Machine-learning estimates, not calculations

## wurtzite GaN (P63mc), Fe on Ga's site next to interstitial Cr
surrogate HSE06 hybrid DFT results
association energy for (Fe<sub>Ga</sub>–Cr<sub>i</sub>)[+3] from Fe<sub>Ga</sub>[0] + Cr<sub>i</sub>[+3] (isolated defects minus complex): 0.34 eV

## Si, Co<sub>i</sub>-Co<sub>i</sub> pair
ML-estimated HSE06 hybrid DFT results
association energy for E<sub>F</sub> at the CBM (isolated defects minus complex): 0.52 eV

## tetragonal rutile SnO<sub>2</sub>, Ni<sub>Sn</sub>-Co<sub>i</sub> pair
surrogate HSE06 hybrid DFT results
association energy for (Ni<sub>Sn</sub>–Co<sub>i</sub>)[+1] from Ni<sub>Sn</sub>[-1] + Co<sub>i</sub>[+2] (isolated defects minus complex): 2.37 eV

## monoclinic Ga<sub>2</sub>O<sub>3</sub>, Hf<sub>Ga</sub>-Si<sub>Ga</sub> pair
ML-HSE06 hybrid DFT results
association energy for (Hf<sub>Ga</sub>–Si<sub>Ga</sub>)[+2] from Hf<sub>Ga</sub>[+1] + Si<sub>Ga</sub>[+1] (isolated defects minus complex): -0.28 eV

## InGaZnO<sub>4</sub> (P2/m, #10), Nb<sub>In</sub>-Va<sub>Zn</sub> pair, an ordered alloy
estimated HSE06 hybrid DFT results
association energy for E<sub>F</sub> at the CBM (isolated defects minus complex): 1.58 eV

## ferroelectric orthorhombic HfO<sub>2</sub>, Va<sub>O</sub>-Be<sub>i</sub> pair
ML-estimated HSE06 hybrid DFT results
association energy for (Va<sub>O</sub>–Be<sub>i</sub>)[-4] from Va<sub>O</sub>[-2] + Be<sub>i</sub>[-2] (isolated defects minus complex): 1.02 eV

## alpha-quartz SiO<sub>2</sub>, Na<sub>Si</sub>-P<sub>Si</sub> pair
estimated HSE06 hybrid DFT results
association energy for (Na<sub>Si</sub>–P<sub>Si</sub>)[+1] from Na<sub>Si</sub>[0] + P<sub>Si</sub>[+1] (isolated defects minus complex): 1.36 eV

## zinc-blende SiC, Be<sub>Si</sub>-Ge<sub>Si</sub> pair
ML-HSE06 hybrid DFT results
association energy for E<sub>F</sub> at midgap (isolated defects minus complex): -0.03 eV

## zinc-blende GaAs (F-43m), C on As's site next to interstitial H
ML-HSE06 hybrid DFT results
association energy for neutral defects (isolated defects minus complex): 2.71 eV

## alpha-Al<sub>2</sub>O<sub>3</sub>, Li<sub>Al</sub>-N<sub>i</sub> pair
ML-predicted HSE06 hybrid DFT results
association energy for E<sub>F</sub> at midgap (isolated defects minus complex): 0.03 eV

## h-BN, Cl<sub>N</sub>-N<sub>B</sub> pair
ML-estimated HSE06 hybrid DFT results
association energy for neutral defects (isolated defects minus complex): 4.12 eV

## HfZrO<sub>4</sub> (Pc, #7), N<sub>O</sub>-O<sub>i</sub> pair, an ordered alloy
estimated HSE06 hybrid DFT results
association energy for (N<sub>O</sub>–O<sub>i</sub>)[+2] from N<sub>O</sub>[+2] + O<sub>i</sub>[0] (isolated defects minus complex): 2.3 eV

## β-Si<sub>3</sub>N<sub>4</sub>, As<sub>N</sub>-C<sub>Si</sub> pair
surrogate HSE06 hybrid DFT results
association energy for (As<sub>N</sub>–C<sub>Si</sub>)[0] from As<sub>N</sub>[0] + C<sub>Si</sub>[0] (isolated defects minus complex): 2.06 eV

## AlN, Sn<sub>Al</sub>-K<sub>i</sub> pair
estimated HSE06 hybrid DFT results
association energy for (Sn<sub>Al</sub>–K<sub>i</sub>)[-1] from Sn<sub>Al</sub>[-1] + K<sub>i</sub>[+1] + e⁻ (isolated defects minus complex): 1.2 eV

## A-La<sub>2</sub>O<sub>3</sub>, Zn<sub>La</sub>-Va<sub>La</sub> pair
estimated HSE06 hybrid DFT results
association energy for (Zn<sub>La</sub>–Va<sub>La</sub>)[-2] from Zn<sub>La</sub>[-1] + Va<sub>La</sub>[-1] (isolated defects minus complex): 0.5 eV

## zinc-blende CdTe (F-43m), Ti on Cd's site next to Zr on Cd's site
surrogate HSE06 hybrid DFT results
association energy for (Ti<sub>Cd</sub>–Zr<sub>Cd</sub>)[+4] from Ti<sub>Cd</sub>[+2] + Zr<sub>Cd</sub>[+2] (isolated defects minus complex): -0.99 eV